ML-HSE06 with spin-orbit coupling where it matters, averaged at 300 K, over all directions gives Ga3AlN4 (Cmc21) (carriers: holes) a HSE06 mean hole effective mass mh* of 1.32 m0.
ML-r²SCAN predicts that TaNb₂Si₉S₁₈ (P3̄, #147) has a valence-band hole effective mass of 5.1 m0.
ML-r2SCAN+rVV10 predicts that Fr2RbAcCuPbBr9 (P-1) has a valence-band hole effective mass of 6.3 m0.
ML-r2SCAN+rVV10 gives TeSeO4 (C2/c) a valence-band hole effective mass of 1.95 m0.